{"compound": "Rh12TaSc3", "space_group": "P4/mmm, tetragonal", "method": "ML-r2SCAN, quasi-harmonic to first order", "αV/3 at 300 K (r2SCAN) [ppm/°C]": 9.1}
{"compound": "Ru4Ni4CaSr2", "space_group": "C2/m, monoclinic", "method": "ML-r2SCAN, quasi-harmonic to first order", "αV/3 at 300 K (r2SCAN) [ppm/°C]": 10.1}